Estimated by a model fitted to DFT

When Ag on Hf's site next to In on Hf's site in monoclinic HfO2 (P21/c) is calculated with ML-estimated HSE06 (remark: shallow levels aren't counted), the ε(2-/3-) − Ev is 2.11 eV.